1. GaSnS (2L): ML-r2SCAN+rVV10 (remark: this method failed a lab check) work of separation 0.275 J/m²
2. Cu2As4S3Br2 (2L): ML-r2SCAN+rVV10 (remark: this method failed a lab check) work of separation 0.324 J/m²